Surrogate-model predictions

Within ML-HSE06, the complex formed by cobalt in an interstitial position and a substitutional tellurium atom in c-Si is found to have a binding energy of the complex for Te_Si^+1 + Co_i^+1 → (Te_Si-Co_i)^+2 (energy released on pairing) of -0.22 eV.